According to ML-r2SCAN+rVV10, triclinic Na3AlPSe7 (P-1, triclinic) has a gap slope with pressure of -25 meV/GPa.
According to ML-r2SCAN, triclinic Ca2La2Tl2Cu4Se9 (P-1, triclinic) has a gap slope with pressure of -14 meV/GPa.
According to ML-r2SCAN+rVV10, cubic ScAl14InSb16 (F-43m, cubic) has a gap slope with pressure of -6 meV/GPa.
At the ML-r2SCAN level, trigonal BaCd2P4O13 (P-31c, trigonal) shows a gap slope with pressure of 58 meV/GPa.
According to ML-r2SCAN, tetragonal Ca4CoO5 (I4, tetragonal) has a gap slope with pressure of -16 meV/GPa.
According to ML-r2SCAN, cryolite-type Na3CrF6 has a gap slope with pressure of 24 meV/GPa.
At the ML-r2SCAN+U level, cubic Bi3TaO7 (P-43m, cubic) shows a gap slope with pressure of -1 meV/GPa.
At the ML-r2SCAN+rVV10 level, rhombohedral TeSiSe3 (R-3, rhombohedral) shows a gap slope with pressure of -116 meV/GPa.
At the ML-r2SCAN+U level, triclinic SrV2CrB4O11 (P-1, triclinic) shows a gap slope with pressure of -3 meV/GPa.
According to ML-r2SCAN, monoclinic Na2GdIO6 (P2_1/c, monoclinic) has a gap slope with pressure of 51 meV/GPa.
According to ML-r2SCAN, WSiP3 (P3m1) has a gap slope with pressure of -90 meV/GPa.
At the ML-r2SCAN level, monoclinic SrCuV2O7 (P2_1/c, monoclinic) shows a gap slope with pressure of -10 meV/GPa.